a-Ba₄₂S₅₂Te₆ by ML-r2SCAN with HSE06's shift (remark: a learned potential made the glass; this method failed a lab check) -> estimated Tauc gap 2.57 eV
a-Ta₀.₇₉Al₀.₂₁O₂.₂₉ by ML-r2SCAN with HSE06's shift (remark: a learned potential made the glass; this method failed a lab check) -> estimated Tauc gap 4.75 eV
a-Sn₀.₆Si₀.₂W₀.₁In₀.₁O₂.₀₅ by ML-r2SCAN with HSE06's shift (remark: a learned potential made the glass; this method failed a lab check) -> estimated Tauc gap 3.27 eV
a-Ge₅₅Sb₁₀Te₃₅ by ML-r2SCAN with HSE06's shift (remark: a learned potential made the glass; this method failed a lab check) -> estimated Tauc gap 0.31 eV